These calculated values have been blurred a little, so none is exact

crystal; symmetry; system; theory; remark; result
wurtzite AlN; P63mc, hexagonal; Ga dopant on an Al site neighboring the N vacancy (Ga_Al–V_N); approximate HSE06; -; E_bind ((Ga_Al-V_N)^{+3} formed from Ga_Al^{0} + V_N^{+3}, isolated defects minus complex) 0.41 eV
4H-SiC; -; As dopant on a Si site neighboring an O dopant on a C site (As_Si–O_C); approximate HSE06; -; E_bind ((As_Si-O_C)^{+1} formed from As_Si^{+1} + O_C^{0}, isolated defects minus complex) 1.98 eV
zinc-blende SiGe; -; Si vacancy neighboring a F interstitial (V_Si–F_i), an ordered alloy; approximate HSE06; "v_Si–F_i(+1) can rearrange into a lower defect; F_i(+1) can rearrange into a lower defect; F_i can rearrange into a lower defect"; E_bind ((V_Si-F_i)^{+1} formed from V_Si^{0} + F_i^{+1}, isolated defects minus complex) 1.28 eV
monoclinic HfO2; P21/c, monoclinic; Mg dopant on a Hf site neighboring a Ti dopant on a Hf site (Mg_Hf–Ti_Hf); approximate HSE06; -; E_bind ((Mg_Hf-Ti_Hf)^{0} formed from Mg_Hf^{0} + Ti_Hf^{0}, isolated defects minus complex) 0.06 eV